Surrogate-model predictions

compound	space group	system	method	remark	result
monoclinic HfO2	P21/c	interstitial Li next to interstitial Li	ML-HSE06	shallow levels aren't counted	(2+/0) defect level above the top of the valence band 4.99 eV
4H-silicon carbide	-	Ge–Ru complex (Ge(Si)–Ru(C))	ML-estimated HSE06	shallow levels aren't counted	(+/0) defect level above the top of the valence band 2.14 eV